crystal, symmetry, system, method, remark, result
KMnZnTiSe3S, "Ama2, orthorhombic", N(S), "an ML model of the study of a defect (r²SCAN, against HSE06's band edges, with one trapped carrier's self-interaction removed)", further charges may be stable, defect formation enthalpy at mid-gap E_F under the growth conditions most favourable to the defect 1.54 eV
Sr3HfO5, "P4/nmm, tetragonal", "Sr(Hf), in the growth that favours it most", ML-r²SCAN with HSE06 band edges, further charges may be stable, midgap formation energy 1.24 eV
β-ZrNBr, -, "vanadium at the Zr position, in the growth that favours it most", ML-r²SCAN+rVV10 with HSE06 band edges, further charges may be stable, midgap formation energy 1.22 eV
HgInTeS, "Cc, monoclinic", "N(S), in the growth that favours it most", ML-r²SCAN+rVV10 with HSE06 band edges, further charges may be stable, midgap formation energy 3.22 eV
CaCeS3, Pnma, "Ce on Ca's site, in the growth that favours it most", ML-r²SCAN with HSE06 band edges, further charges may be stable, midgap formation energy -0.50 eV
CaHg2O2, "P63/mmc, hexagonal", Y(Ca), "an ML model of the study of a defect (r²SCAN, against HSE06's band edges, with one trapped carrier's self-interaction removed)", further charges may be stable, defect formation enthalpy at mid-gap E_F under the growth conditions most favourable to the defect 0.19 eV
Sn2P2Se6, P21/c, "N on Se's site, in the growth that favours it most", ML-r²SCAN+rVV10 with HSE06 band edges, further charges may be stable, midgap formation energy 1.65 eV
ordered K1.5Na0.5WO4, "R-3, rhombohedral", H(i), "an ML model of the study of a defect (r²SCAN+rVV10, against HSE06's band edges, with one trapped carrier's self-interaction removed)", further charges may be stable, defect formation enthalpy at mid-gap E_F under the growth conditions most favourable to the defect 1.16 eV
MgSiAs2, I-42d, "I on As's site, in the growth that favours it most", ML-r²SCAN with HSE06 band edges, further charges may be stable, midgap formation energy 2.27 eV
tetragonal ordered InSb₀.₅P₀.₅, No. 122, "substitutional Eu on the Sb site, defect formation energy minimized over growth conditions", ML-r²SCAN+rVV10 with HSE06 band edges, further charges may be stable, midgap formation energy 2.09 eV
LaSi2P6, "Cmc21, orthorhombic", "N(P), in the growth that favours it most", ML-r²SCAN with HSE06 band edges, further charges may be stable, midgap formation energy 1.58 eV
GeS2, Fdd2, "N on Ge's site, in the growth that favours it most", ML-r²SCAN+rVV10 with HSE06 band edges, further charges may be stable, midgap formation energy 3.27 eV
RhGeTe, "Pbca, orthorhombic", "I(Te), in the growth that favours it most", ML-r²SCAN with HSE06 band edges, further charges may be stable, midgap formation energy 1.19 eV
ZnAlPS, "R3m, rhombohedral", Sn(P), "an ML model of the study of a defect (r²SCAN, against HSE06's band edges, with one trapped carrier's self-interaction removed)", further charges may be stable, defect formation enthalpy at mid-gap E_F under the growth conditions most favourable to the defect 1.99 eV
Ca2SiO4, "I4/mmm, tetragonal", "Cl(O), in the growth that favours it most", ML-r²SCAN with HSE06 band edges, further charges may be stable, midgap formation energy 2.54 eV
Ca2Si, Pnma, "interstitial C, in the growth that favours it most", ML-r²SCAN with HSE06 band edges, further charges may be stable, midgap formation energy 1.89 eV
KAlZn2Hg2GeTe8, P-1, "Li on K's site, in the growth that favours it most", ML-r²SCAN+rVV10 with HSE06 band edges, further charges may be stable, midgap formation energy 0.44 eV
AgBi2Se3Br, "P21/m, monoclinic", "Br(Se), in the growth that favours it most", ML-r²SCAN+rVV10 with HSE06 band edges, further charges may be stable, midgap formation energy 0.14 eV
Sr2CdUO6, Pmm2, "Cd on Sr's site, in the growth that favours it most", ML-r²SCAN with HSE06 band edges, further charges may be stable, midgap formation energy 0.63 eV
Na2Se, "Fm-3m, cubic", "Bi(Se), in the growth that favours it most", ML-r²SCAN+rVV10 with HSE06 band edges, further charges may be stable, midgap formation energy 1.16 eV
Ag2SiSeS2, "Imm2, orthorhombic", "Se(S), in the growth that favours it most", ML-r²SCAN+rVV10 with HSE06 band edges, further charges may be stable, midgap formation energy -0.06 eV
Rb3Sb, "P63/mmc, hexagonal", "Ni(Sb), in the growth that favours it most", ML-r²SCAN+rVV10 with HSE06 band edges, further charges may be stable, midgap formation energy 1.66 eV
CaAlO(BO3), "Ccc2, orthorhombic", "Cl(O), in the growth that favours it most", ML-r²SCAN with HSE06 band edges, further charges may be stable, midgap formation energy 1.43 eV
SrCuSbOSe2, P21/m, "Mg on Cu's site, in the growth that favours it most", ML-r²SCAN with HSE06 band edges, further charges may be stable, midgap formation energy 1.88 eV